Machine-learning estimates for real and hypothetical materials (not simulated directly)

Formula & Symmetry & Theory & Predicted VBM–CBM gap [eV] \\
\hline
orthorhombic SnAg₂CoBr₃ & Pmmm, No. 47 & ML-r2SCAN+rVV10 & 0.26 \\
hexagonal CuTaSi & P6̄2m, No. 189 & ML-DFT-r2SCAN & 0.00 \\
monoclinic Pd₃CoSe₈ & C2/m, No. 12 & ML-r2SCAN+rVV10 & 0.00 \\
orthorhombic CH₇ClLiN₂O₆ & Pnma, No. 62 & ML-r2SCAN+U+rVV10 & 4.95 \\